triclinic MnGaFe10CuO14 (P-1, No. 2) by ML-r²SCAN+U => Young's modulus of elasticity 160 GPa
monoclinic Tl2SiSe2S (C2/m, No. 12) by ML-r²SCAN+rVV10 shifted to the HSE06 gap => optical absorption coefficient for vertical transitions at a wavelength of 589 nm 0 per μm
monoclinic Na2MnNp2S6 (C2/m, No. 12) by ML-r2SCAN => h⁺ polaron eff. mass 4 mₑ
rhombohedral AgNiSe2 (R-3m, No. 166) by ML-r2SCAN => stiffness matrix element C33 144 GPa